A fitted model's guesses for real and hypothetical materials:

Ni2InRuO6 (P-1) by ML-r2SCAN -> bulk modulus B 175 GPa
Mn4Ga4CoIr3Ru4 (P3) by ML-r2SCAN -> bulk modulus B 213 GPa